Machine-learning estimates, not calculations

[surrogate r2SCAN+rVV10] Sb2Te(0001) deposited on SnTe(111) (remark: this method failed a lab check: work of separation): work of separation W_sep = 0.5 J/m²
[surrogate r2SCAN+rVV10] LaS(100) deposited on SiC(100) (F-43m) (remark: this method failed a lab check: work of separation): work of separation W_sep = 3.35 J/m²